At the ML-r²SCAN with HSE06's shift level, Na0.48Pb0.25Ge0.14P0.13O1.1 glass (remark: a learned potential made the glass; this method failed a lab check) shows a refractive index at 633 nm of 1.858.
According to ML-r²SCAN with HSE06's shift, In0.4Zn0.35Zr0.25O1.45 glass (remark: a learned potential made the glass; this method failed a lab check) has a refractive index at 633 nm of 2.096.
At the ML-r²SCAN with HSE06's shift level, Sr0.73Ba0.27O glass (remark: a learned potential made the glass; this method failed a lab check) shows a refractive index at 633 nm of 1.927.
At the ML-r²SCAN with HSE06's shift level, amorphous Hf49Al42Si5La4 oxide (remark: a learned potential made the glass; this method failed a lab check) shows a refractive index at 633 nm of 1.912.
According to ML-r²SCAN with HSE06's shift, SiC glass (atomic ratio Si:C = 40:60, mass density 2.513 g cm⁻³) (remark: a learned potential made the glass; this method failed a lab check) has a refractive index at 633 nm of 2.88.
At the ML-r²SCAN with HSE06's shift level, silicon aluminum oxynitride glass (Al/(Si+Al) = 0.32, N/(N+O) = 0.44) (remark: a learned potential made the glass; this method failed a lab check) shows a refractive index at 633 nm of 1.781.
At the ML-r²SCAN with HSE06's shift level, Mg0.64In0.24Al0.12O1.18 glass (remark: a learned potential made the glass; this method failed a lab check) shows a refractive index at 633 nm of 1.822.
At the ML-r²SCAN with HSE06's shift level, amorphous Al38C36Ge26 at 3.314 g/cm³ (remark: a learned potential made the glass; this method failed a lab check) shows a refractive index at 633 nm of 3.02.
According to ML-r²SCAN with HSE06's shift, Si0.85Hf0.15O2 glass (remark: a learned potential made the glass; this method failed a lab check) has a refractive index at 633 nm of 1.540.
According to ML-r²SCAN with HSE06's shift, Ti0.49Hf0.26La0.25O1.88 glass (remark: a learned potential made the glass; this method failed a lab check) has a refractive index at 633 nm of 2.198.
At the ML-r²SCAN with HSE06's shift level, Nb0.45In0.32Zn0.23O1.83 glass (remark: a learned potential made the glass; this method failed a lab check) shows a refractive index at 633 nm of 2.128.
At the ML-r²SCAN with HSE06's shift level, Hf0.58Al0.26Zr0.16O1.87 glass (remark: a learned potential made the glass; this method failed a lab check) shows a refractive index at 633 nm of 2.029.
According to ML-r²SCAN with HSE06's shift, Zr0.55Bi0.21Ti0.15Pb0.09O1.81 glass (remark: a learned potential made the glass; this method failed a lab check) has a refractive index at 633 nm of 2.280.
According to ML-r²SCAN with HSE06's shift, amorphous Zr55Ta45 oxide (remark: a learned potential made the glass; this method failed a lab check) has a refractive index at 633 nm of 2.167.
At the ML-r²SCAN with HSE06's shift level, Si0.48Y0.33In0.19O1.74 glass (remark: a learned potential made the glass; this method failed a lab check) shows a refractive index at 633 nm of 1.768.
At the ML-r²SCAN with HSE06's shift level, In0.38La0.35Si0.2Sn0.07O1.64 glass (remark: a learned potential made the glass; this method failed a lab check) shows a refractive index at 633 nm of 1.957.